# Output of a DFT surrogate

With ML-HSE06, we obtain for the (100) face of ReSb₅O₂₈S₄ (P-1) (from the bulk band edges) an ionization energy of 10.08 eV.
Calculations on the (102) face of GaScAg₂Te₄ (I-42m) (from the bulk band edges) with ML-HSE06 yield an ionization energy of 5.81 eV.
Calculations on the (001) surface of Ca4Zr3O10 (I4/mmm) (from the bulk band edges) with ML-r2SCAN yield an ionization energy of 5.05 eV.
With ML-HSE06, we obtain for the (1-10) face of GaTl₄Al₃Ge₄F₂₄ (P1) (from the bulk band edges) an ionization energy of 7.27 eV.